Calculated results with some random noise added

crystal; symmetry; system; method; result
wurtzite gallium(III) nitride; P63mc; F_N-V_Ga complex; approximate HSE06; binding energy (positive if they attract) (Fermi level at the valence band's top) 0.91 eV
rock-salt magnesia; -; Li_Mg-V_Mg complex; approximate HSE06; binding energy (positive if they attract) (Fermi level at the conduction band's bottom) -0.65 eV